Machine-learning estimates, not calculations

MoO2(100) [P4_2/mnm]/NbSb2(10-1) [C2/m]; ML-predicted r²SCAN+rVV10; work of separation: 0.64 J m-2
TiSb2(101) [I4/mcm]/BaMg2Bi2(0001) [P-3m1]; ML-predicted r²SCAN+rVV10 (remark: this method failed a lab check: work of separation); work of separation: 0.89 J m-2
YPt3(110) [Pm-3m]/Hf3Si2(110) [P4/mbm]; ML-predicted r²SCAN+rVV10; work of separation: 5.68 J m-2
P6/mmm YSi2(10-10) on R-3m RbHoS2(11-20); ML-predicted r²SCAN+rVV10 (remark: this method failed a lab check: work of separation); work of separation: 0.63 J m-2
CdS(11-20) [P6_3mc]/Rb2O(110) [Fm-3m]; ML-predicted r²SCAN+rVV10; work of separation: 0.92 J m-2
P21/c Pd7Se2(10-1) on P63/mmc Pt2B(0001); ML-predicted r²SCAN+rVV10; work of separation: 2.99 J m-2
NbN(10-11) [P-6m2]/MnIr(112) [P4/mmm]; ML-predicted r²SCAN+rVV10; work of separation: 4.19 J m-2
CeO2(111) [Fm-3m]/SrTe(100) [Fm-3m]; ML-predicted r²SCAN+rVV10; work of separation: 0.72 J m-2
Au(110) [Fm-3m]/LiTl(110) [Pm-3m]; ML-predicted r²SCAN+rVV10; work of separation: 2.07 J m-2
NdZn(100) [Pm-3m]/Bi2TeO5(100) [Aem2]; ML-predicted r²SCAN+rVV10 (remark: this method failed a lab check: work of separation); work of separation: 2.82 J m-2
BaPdS2(010) [Cmcm]/SrGa2Te4(010) [Cccm]; ML-predicted r²SCAN+rVV10; work of separation: 0.71 J m-2
Zn(0001)/WC-terminated W2C(110); ML-predicted r²SCAN+rVV10 (remark: this method has passed no lab check, and failed one on pairs that react); work of separation: 2.68 J m-2
YZn(100) [Pm-3m]/BaMoO4(001) [I4_1/a]; ML-predicted r²SCAN+rVV10 (remark: this method failed a lab check: work of separation); work of separation: 1.69 J m-2
Pm-3m MgPd(110) on R-3c Ni3C(11-23); ML-predicted r²SCAN+rVV10; work of separation: 3.09 J m-2
Ti3InN(111) [Pm-3m]/PaN(100) [Fm-3m]; ML-predicted r²SCAN+rVV10; work of separation: 2.56 J m-2
SrHg(110) [Pm-3m]/Pb2ZrTiO6(100) [I4mm] [perovskite (110)]; ML-predicted r²SCAN+rVV10 (remark: this method failed a lab check: work of separation); work of separation: 1.89 J m-2